Surrogate-model predictions

According to ML-estimated HSE06 hybrid DFT, an Au(Si)-Ti(Si) pair in 4H-carborundum (P63mc, no. 186) has a binding energy ((Au(Si)-Ti(Si))′ from Au(Si)′ + Ti(Si)×, > 0 is attractive) of 0.3 eV.